# Machine-learning estimates for materials that may not exist

With ML-r²SCAN+rVV10, we obtain for RuSiBi (space group R32) an atomization energy per atom of 4.8 eV atom⁻¹.
With ML-r²SCAN+U and HSE06, we obtain for AgMnAs$_2$O$_7$ (space group #5) a total IR intensity of 8181 km/mol.